Approximate values from a learned model for possibly hypothetical materials

When Sr$_2$Cu$_2$In (space group No. 71) is calculated with ML-r2SCAN, the ΔE$_f$ is -0.2 eV atom⁻¹. We ran ML-r2SCAN+U on LiTa$_2$InCl$_{12}$ (space group No. 62) and found that its ΔE$_f$ is -1.6 eV atom⁻¹. We ran ML-optB86b-vdW on Sr$_2$N (space group No. 166) and found that its ΔE$_f$ is -0.7 eV atom⁻¹. When SrCa2Zn3Ge2O2 (space group Pmmm) is calculated with ML-r2SCAN, the ΔE$_f$ is -1.4 eV atom⁻¹. We ran ML-r2SCAN+rVV10 on Ba$_9$NbBr$_{18}$Cl$_3$ (space group No. 8) and found that its ΔE$_f$ is -2.4 eV atom⁻¹. We ran ML-r2SCAN+rVV10 on Sb2Te5O13 (space group P-1) and found that its ΔE$_f$ is -1.2 eV atom⁻¹. We ran ML-r2SCAN+rVV10 on Hg$_2$Se$_3$S (space group No. 6) and found that its ΔE$_f$ is -0.1 eV atom⁻¹. We ran ML-r2SCAN on KLaCdF$_6$ (space group No. 143) and found that its ΔE$_f$ is -3.5 eV atom⁻¹. We ran ML-r2SCAN on Y$_4$MgPtAl$_2$ (space group No. 166) and found that its ΔE$_f$ is -0.6 eV atom⁻¹. We ran ML-r2SCAN+rVV10 on PtSiS3 (space group C2/m) and found that its ΔE$_f$ is -0.6 eV atom⁻¹. We ran ML-r2SCAN on CoCdNb3Li9S14 (space group I-42d) and found that its ΔE$_f$ is -1.3 eV atom⁻¹. We ran ML-r2SCAN on AlIn$_7$Si$_7$P$_8$Pb (space group No. 194) and found that its ΔE$_f$ is -0.2 eV atom⁻¹. We ran ML-r2SCAN+rVV10 on YTa2O6 (space group C2/m) and found that its ΔE$_f$ is -3.3 eV atom⁻¹. We ran ML-r2SCAN on FeCo$_5$Pt$_2$ (space group No. 166) and found that its ΔE$_f$ is -0.1 eV atom⁻¹. We ran ML-r2SCAN+rVV10 on Zr$_4$TeAs$_4$Se (space group No. 129) and found that its ΔE$_f$ is -1.2 eV atom⁻¹. When ZnIn2Si12P21 (space group I4/m) is calculated with ML-r2SCAN, the ΔE$_f$ is -0.2 eV atom⁻¹. When Cd$_3$GeO$_5$ (space group No. 130) is calculated with ML-r2SCAN, the ΔE$_f$ is -1.5 eV atom⁻¹. When Co3La6RuTe6 (space group R-3) is calculated with ML-r2SCAN, the ΔE$_f$ is -1.2 eV atom⁻¹. When CaPdGa$_3$ (space group No. 62) is calculated with ML-r2SCAN, the ΔE$_f$ is -0.6 eV atom⁻¹. We ran ML-SCAN on Ru$_4$Ta$_5$O$_{18}$ (space group No. 136) and found that its ΔE$_f$ is -2.3 eV atom⁻¹. When CrNiOsAl (space group F-43m) is calculated with ML-r2SCAN, the ΔE$_f$ is -0.3 eV atom⁻¹. We ran ML-r2SCAN on Y$_2$CO (space group No. 166) and found that its ΔE$_f$ is -2.0 eV atom⁻¹. When La7Pt4Au (space group Cm) is calculated with ML-r2SCAN, the ΔE$_f$ is -1.0 eV atom⁻¹. When Ca4HfNb3N8 (space group R-3m) is calculated with ML-r2SCAN, the ΔE$_f$ is -1.5 eV atom⁻¹. When Ga$_2$AgZnB$_9$ (space group No. 139) is calculated with ML-r2SCAN, the ΔE$_f$ is 0.1 eV atom⁻¹. When Ba$_4$Cu$_3$B$_5$ (space group No. 146) is calculated with ML-vdW-DF-cx, the ΔE$_f$ is -0.1 eV atom⁻¹. When PdCu$_{14}$Sb (space group No. 38) is calculated with ML-r2SCAN, the ΔE$_f$ is 0.0 eV atom⁻¹. When Cd$_{35}$SrS$_{36}$ (space group No. 25) is calculated with ML-r2SCANh, the ΔE$_f$ is -0.9 eV atom⁻¹. When YHfN$_2$ (space group No. 166) is calculated with ML-r2SCAN+rVV10, the ΔE$_f$ is -2.1 eV atom⁻¹. When InAcMnS$_4$ (space group No. 63) is calculated with ML-r2SCAN, the ΔE$_f$ is -1.4 eV atom⁻¹. We ran ML-r2SCAN on Co3AsO8 (space group C2/m) and found that its ΔE$_f$ is -1.1 eV atom⁻¹. We ran ML-r2SCAN on NdRe2 (space group P63/mmc) and found that its ΔE$_f$ is 0.0 eV atom⁻¹.